Estimated by a model fitted to DFT

## C49 HfGe₂(001)/TaN(101̄0) (P6̄m2)
ML-estimated r2SCAN+rVV10 results
work of separation: 1.67 J/m²

## C2/m Nb6C5(11-1) on Pm-3m TbHg(111)
ML-estimated r2SCAN+rVV10 results
work of separation: 3.19 J/m²

## cubic CoAl(111)/orthorhombic SrZnO₂(001)
ML-estimated r2SCAN+rVV10 results
remark: this method failed a lab check: work of separation
work of separation: 1.89 J/m²

## orthorhombic CuTe(001)/hexagonal Cd(101̄1)
ML-estimated r2SCAN+rVV10 results
work of separation: 0.56 J/m²

## body-centered cubic Li(100)/hexagonal Mg(101̄0)
ML-estimated r2SCAN+rVV10 results
work of separation: 1.1 J/m²

## AgMg(110) bonded to CaO(001)
ML-estimated r2SCAN+rVV10 results
remark: this method failed a lab check: a work of adhesion's change between two substrates
work of separation: 0.69 J/m²

## hexagonal NbN(101̄2)/tetragonal Zr₂Si(101)
ML-estimated r2SCAN+rVV10 results
work of separation: 3.95 J/m²

## chalcopyrite CaGeN₂(100)/tetragonal ZnGeP₂(100)
ML-estimated r2SCAN+rVV10 results
work of separation: 1.95 J/m²

## tetragonal PdHg(101)/orthorhombic LaAsTe(001)
ML-estimated r2SCAN+rVV10 results
remark: this method failed a lab check: work of separation
work of separation: 1.16 J/m²

## I4/mmm Ca4Bi2O(001) on Fm-3m PbSe(100)
ML-estimated r2SCAN+rVV10 results
work of separation: 0.59 J/m²

## antifluorite Rh₂P(100)/cubic SrTiO₃(100)
ML-estimated r2SCAN+rVV10 results
remark: this method failed a lab check: work of separation
work of separation: 3.28 J/m²

## NaCl-type ErAs(100)/cubic ZrRh₃(100)
ML-estimated r2SCAN+rVV10 results
work of separation: 3.69 J/m²

## hexagonal Zr₅Si₃(101̄0)/bct In(110)
ML-estimated r2SCAN+rVV10 results
work of separation: 2.72 J/m²

## trigonal Cs₂PtC₂(101̄0)/loellingite FeAs₂(010)
ML-estimated r2SCAN+rVV10 results
work of separation: 0.48 J/m²

## Pnma Pt2Ge3(100) on C2/m Ni3Sn4(20-1)
ML-estimated r2SCAN+rVV10 results
work of separation: 2.2 J/m²

## hexagonal YCu₅(101̄0)/tetragonal Hf₅Te₄(110)
ML-estimated r2SCAN+rVV10 results
work of separation: 1.58 J/m²